Estimated by a model fitted to DFT

With ML-estimated HSE06, we obtain for B occupying one Mg site next to Y on the Mg sublattice in MgO in Fm-3m (remark: shallow levels aren't counted) a 0/-1 thermodynamic level (from VBM) of 5.97 eV.
With ML-HSE06, we obtain for Sn on Y's site next to Te on O's site in bixbyite Y2O3 (remark: shallow levels aren't counted) a (+3/+1) level measured from the valence band maximum of 1.29 eV.
With estimated HSE06, we obtain for As on the Ge sublattice paired with Zn at a site normally held by Ge at nearest-neighbour distance in alpha-quartz GeO2 in P3121 (remark: shallow levels aren't counted) a transition level above valence band (0/-1) of 1.87 eV.
Calculations on the first-neighbour pair formed by substitutional Li on the Si site and an extra F atom between lattice sites in ZrSiO4 in I41/amd with surrogate HSE06 (remark: shallow levels aren't counted) yield a location of ε(0/-1) above the valence band edge of 1.69 eV.
With ML-HSE06, we obtain for interstitial Be paired with an extra, interstitial Cu atom in wurtzite GaN (remark: shallow levels aren't counted) a ε(+3/+1) − E_V of 1.9 eV.
Calculations on the nearest-neighbour pair of a vacancy left by a missing O atom and one Mn atom in an interstitial position in polar orthorhombic HfO2 with estimated HSE06 (remark: shallow levels aren't counted) yield a -2/-3 ionization level above the VBM of 5.43 eV.
With ML-estimated HSE06, we obtain for a complex of Na at an interstitial site and Cu at an interstitial site at nearest-neighbour separation in α-quartz SiO2 (remark: shallow levels aren't counted) a +2/0 charge-state transition energy above the VBM of 4.46 eV.
Calculations on the Fe_i-Mn_i complex in h-BN in P63/mmc with ML-predicted HSE06 (remark: shallow levels aren't counted) yield a ε(+3/+2) referenced to the valence band edge of 1.16 eV.
Calculations on a nearest-neighbor pair of Ti substituting for Al and Ga on the N site in wurtzite AlN with ML-predicted HSE06 (remark: shallow levels aren't counted) yield a transition level for +4/+3 relative to the VBM of 0.37 eV.
With ML-estimated HSE06, we obtain for the Ag_Si-C_i pair in Si-I (remark: shallow levels aren't counted) a E(0/-1) − E_VBM of 0.63 eV.
With ML-estimated HSE06, we obtain for one Fe atom in an interstitial position immediately neighbouring a single C interstitial in 4H-SiC (remark: shallow levels aren't counted) a 0/-1 level, VBM-referenced of 2.57 eV.
With ML-predicted HSE06, we obtain for Zn on the Be sublattice paired with the C-on-O substitution at nearest-neighbour distance in wurtzite BeO (remark: shallow levels aren't counted) a ε(-2/-4) referenced to the valence band edge of 9.49 eV.